Surrogate-model predictions

When Pm-3m RuAl(110) on I4/mmm Bi2O2Te(103) is calculated with ML-r2SCAN+rVV10 (remark: this method failed a lab check: work of separation), the ideal work of separation (W_sep) is 1.98 J m⁻².
We ran ML-r2SCAN+rVV10 on a film of P4₂/mnm MgH₂(110) on I4̄2m Cu₂CdGeTe₄(001) and found that its ideal work of separation (W_sep) is 0.64 J m⁻².
When a film of I4̄3d Bi₄Si₃O₁₂(100) on Fm3̄m PbTe(100) is calculated with ML-r2SCAN+rVV10, the ideal work of separation (W_sep) is 0.36 J m⁻².
We ran ML-r2SCAN+rVV10 on a film of Pnma NiSi(001) on Im3̄m Mo(100) and found that its ideal work of separation (W_sep) is 4.75 J m⁻².